formula  symmetry  functional  remark  top optical phonon [cm-1]
K3NdV2O8  P21/m  ML-DFT (r2SCAN)  without LO-TO splitting  932
orthorhombic NiGaS2  I212121  ML-DFT (r2SCAN)  without LO-TO splitting  374
rhombohedral PdPt3Se8  R-3m  ML-r²SCAN+rVV10  without LO-TO splitting  252
Hf2SnO6  P42/mnm  ML-DFT (r2SCAN)  without LO-TO splitting  787
orthorhombic CaYAuSe2S  Cmcm  ML-DFT (r2SCAN)  without LO-TO splitting  259
Ca3Cu2Zn2As4  P-3m1  ML-DFT (r2SCAN)  without LO-TO splitting  243
tetragonal CuZn2MnS4  I-42m  ML-DFT (r2SCAN)  without LO-TO splitting  331
cubic Sr2YBiO6  Pn-3  ML-DFT (r2SCAN)  without LO-TO splitting  680
triclinic K3VO4  P1  ML-DFT (r2SCAN)  without LO-TO splitting  865
orthorhombic C5H4O3N2  Cmc21  ML-DFT (r2SCAN)  without LO-TO splitting  3301
cobalt bloom (Co3(AsO4)2·8H2O)  -  ML-r²SCAN+rVV10  without LO-TO splitting  3629
monoclinic Na2Mo3O10  C2/c  ML-DFT (r2SCAN)  without LO-TO splitting  986